1L-SnSe/TiN (100) interface by ML-r2SCAN+rVV10 with HSE06 band edges (remark: this method failed a lab check) → n-type SBH 0.09 eV
1L-WSSe (S side down)/TiN (110) interface by ML-r2SCAN+rVV10 with HSE06 band edges (remark: this method failed a lab check) → n-type SBH 0.30 eV